amorphous Hf57Zr43 oxynitride with 41% N; ML-r2SCAN with HSE06's shift (remark: a learned potential made the glass; this method failed a lab check); predicted Eg (Tauc): 3.2 eV
amorphous 30.7Na2O-47.1SiO2-22.2MgO (mol%); ML-r2SCAN with HSE06's shift (remark: a learned potential made the glass; this method failed a lab check); predicted Eg (Tauc): 5.1 eV
amorphous Nb68In32 oxide; ML-r2SCAN with HSE06's shift (remark: a learned potential made the glass; this method failed a lab check); predicted Eg (Tauc): 4.1 eV
a-As13Se62Te25; ML-r2SCAN with HSE06's shift (remark: a learned potential made the glass; this method failed a lab check); predicted Eg (Tauc): 1.0 eV
amorphous Hf86Ti8La6 oxide; ML-r2SCAN with HSE06's shift (remark: a learned potential made the glass; this method failed a lab check); predicted Eg (Tauc): 4.5 eV
a-Te31Si9Se57S3; ML-r2SCAN with HSE06's shift (remark: a learned potential made the glass; this method failed a lab check); predicted Eg (Tauc): 1.0 eV
a-Ga12Se61Te27; ML-r2SCAN with HSE06's shift (remark: a learned potential made the glass; this method failed a lab check); predicted Eg (Tauc): 0.9 eV
amorphous Hf84B16 oxide; ML-r2SCAN with HSE06's shift (remark: a learned potential made the glass; this method failed a lab check); predicted Eg (Tauc): 5.5 eV
amorphous N56La44 oxide; ML-r2SCAN with HSE06's shift (remark: a learned potential made the glass; this method failed a lab check); predicted Eg (Tauc): 4.4 eV
a-Si27S56Te17; ML-r2SCAN with HSE06's shift (remark: a learned potential made the glass; this method failed a lab check); predicted Eg (Tauc): 1.7 eV
amorphous 94.2Y2O3-5.8GeO2 (mol%); ML-r2SCAN with HSE06's shift (remark: a learned potential made the glass; this method failed a lab check); predicted Eg (Tauc): 5.1 eV
a-Al36Ga15Te49; ML-r2SCAN with HSE06's shift (remark: a learned potential made the glass; this method failed a lab check); predicted Eg (Tauc): 1.4 eV
a-Si0.62Zn0.25Y0.07Zr0.06O1.044N0.447; ML-r2SCAN with HSE06's shift (remark: a learned potential made the glass; this method failed a lab check); predicted Eg (Tauc): 4.3 eV
amorphous Ti58Nb25La17 oxide; ML-r2SCAN with HSE06's shift (remark: a learned potential made the glass; this method failed a lab check); predicted Eg (Tauc): 4.2 eV
amorphous 56.2Al2O3-21.9HfO2-21.9SrO (mol%); ML-r2SCAN with HSE06's shift (remark: a learned potential made the glass; this method failed a lab check); predicted Eg (Tauc): 5.8 eV
a-W30Sn14Se56; ML-r2SCAN with HSE06's shift (remark: a learned potential made the glass; this method failed a lab check); predicted Eg (Tauc): 1.7 eV
amorphous Al40Ti31Sr29 oxide; ML-r2SCAN with HSE06's shift (remark: a learned potential made the glass; this method failed a lab check); predicted Eg (Tauc): 4.7 eV
amorphous 48.1Al2O3-31.1GeO2-20.7SiO2 (mol%); ML-r2SCAN with HSE06's shift (remark: a learned potential made the glass; this method failed a lab check); predicted Eg (Tauc): 5.0 eV
amorphous 76.1ZrO2-8.7Al2O3-15.2TiO2 (mol%); ML-r2SCAN with HSE06's shift (remark: a learned potential made the glass; this method failed a lab check); predicted Eg (Tauc): 4.5 eV
amorphous Ge52Se32Te16; ML-r2SCAN with HSE06's shift (remark: a learned potential made the glass; this method failed a lab check); predicted Eg (Tauc): 0.6 eV
amorphous 45HfO2-28ZrO2-27TiO2 (mol%); ML-r2SCAN with HSE06's shift (remark: a learned potential made the glass; this method failed a lab check); predicted Eg (Tauc): 4.3 eV
amorphous Cr71Al29 oxynitride with 40% N; ML-r2SCAN with HSE06's shift (remark: a learned potential made the glass; this method failed a lab check); predicted Eg (Tauc): 3.2 eV
amorphous 89.9HfO2-9.1TiO2-1Ta2O5 (mol%); ML-r2SCAN with HSE06's shift (remark: a learned potential made the glass; this method failed a lab check); predicted Eg (Tauc): 4.5 eV
amorphous Ti72Si15La13 oxide; ML-r2SCAN with HSE06's shift (remark: a learned potential made the glass; this method failed a lab check); predicted Eg (Tauc): 4.2 eV